# Predictions of a model fitted to DFT for possibly hypothetical materials

## amorphous Hf0.67Zr0.33O0.8N0.8
ML-r2SCAN+rVV10 results
remark: a learned potential made the glass
Young's modulus: 160 GPa

## gallium in ruthenium at 450 K
ML-r²SCAN results
free energy of segregation to grain boundaries: -0.53 eV

## Zr12As5C16O2 (P-3m1, No. 164), (0001) surface
ML-r²SCAN results
work function: 5.35 eV

## Ag3Mg2In3S8 (P-1, No. 2)
ML-HSE results
predicted band gap: 1.86 eV

## CeLu2TiCO9 (Cm, No. 8)
ML-GGA-PBEsol results
bulk modulus: 154 GPa

## β-Ga2O3(010)–Yb3Ge5 interface
ML-r2SCAN with HSE06 band edges results
remark: this method failed a lab check
electron barrier: 0.23 eV

## amorphous Ta2O5–MgO (57.5 mol% Ta2O5, 42.5 mol% MgO)
ML-r2SCAN+rVV10 results
remark: a learned potential made the glass
density: 7.07 g/cm³

## CuNbS2 (P6_3/mmc, No. 194)
ML-HSE results
predicted band gap: 0.37 eV

## amorphous HfO2–Sc2O3–La2O3 (51.9 mol% HfO2, 24.4 mol% Sc2O3, 23.7 mol% La2O3)
ML-r2SCAN+rVV10 results
remark: a learned potential made the glass
Young's modulus: 115 GPa

## Ba2ZnN (P21/m)
ML-HSE results
predicted band gap: 0.00 eV

## β-(AlxGa1−x)2O3 (x = 0.25)/β-AlxIn1−xGaO3 (x = 0.75) interface (substrate: β-Al0.25In0.25Ga1.5O3(010))
an ML model of a dielectric-dependent hybrid + spin-orbit coupling results
remark: this method failed a lab check
electron barrier from the first layer into the second: 0.07 eV

## La3Ti/SiO2
ML-r²SCAN results
remark: a learned potential made the glass
unrelaxed work of separation: 2.94 J/m²

## orthorhombic Sr2Ta2O7(010)/cubic SrF2(110)
ML-r2SCAN+rVV10 with HSE06 band edges results
valence offset (film less substrate): 2.09 eV

## molybdenum dioxydichloride (C2/c, No. 15), (310) surface
ML-r2SCAN+D4 results
surface energy: 0.12 J/m2

## LaNi3B (Imma, No. 74)
ML-r2SCAN, from the Fermi surface results
mean plasma frequency: 2.67 eV

## Fe0.6Si0.4O1.24N0.31/GaAs insulator-semiconductor interface
ML-r2SCAN with hybrid band edges results
remark: a learned potential made the glass; this method failed a lab check
electron barrier: 1.85 eV

## Ca4TeSe3 (P2/c, No. 13), 300 K
ML-r2SCAN+rVV10 results
isotopically pure lattice thermal conductivity: 7.4 W/(m K)

## LaGdH2I4 (P-6m2, No. 187)
ML-r²SCAN results
electronic permittivity by r2SCAN: 4.85

## Co45W18B37 glass (at.%)
ML-r²SCAN results
remark: a learned potential made the glass
density: 10.96 g/cm³

## CoNiP2Au2C2 (I-4m2, No. 119)
ML-r²SCAN results
plasma frequency: 3.68 eV

## Ir(110)–1L-InSe interface
ML-r2SCAN+rVV10 results
unrelaxed work of separation: 2.06 J/m²

## KBeP (P6_3/mmc, No. 194), (20-23) surface, from the bulk band edges
ML-r²SCAN results
ionization potential: 3.37 eV

## CeHf7O16 (P1)
ML-r2SCANh results
electronic permittivity: 4.71

## In3AlO6 (R-3), Sn on In's site
ML-HSE results
remark: further charges may be stable
transition level above valence band (0/-1): 3.63 eV